ML estimates for materials that may not exist (not first-principles results).

Crystal  Space group  Case  Theory  ΔE for site exchange of a nearby atom pair [eV]
monoclinic HfZr3Sn2O12  P2/m, #10  Zr_Sn–Sn_Zr double antisite, charge: 0  ML-r²SCAN  -0.2
orthorhombic LaSnSc4  Cmcm, #63  Sc_Sn–Sn_Sc double antisite, charge: 0  ML-r²SCAN  1.3
tetragonal Rh3Sn  I4/mcm, #140  Rh_Sn–Sn_Rh double antisite, charge: 0  ML-r²SCAN  1.6
monoclinic Cu4Si2BiTe2O14  C2/c, #15  Si_Te–Te_Si double antisite, charge: 0  ML-r²SCAN  2.7
orthorhombic Bi2Se2S  Immm, #71  Se_Bi–Bi_Se double antisite, charge: 0  ML-r2SCAN+rVV10  2.3
triclinic AuMnVO5  P-1, #2  Au_Mn–Mn_Au double antisite, charge: 0  ML-r2SCAN+U  1.1
tetragonal BaAcTeAsF6  P4/nmm, #129  F_Te–Te_F double antisite, charge: 0  ML-r²SCAN  2.2
tetragonal GeSiSe4  I-4, #82  Ge_Si–Si_Ge double antisite, charge: 0  ML-r²SCAN  0.2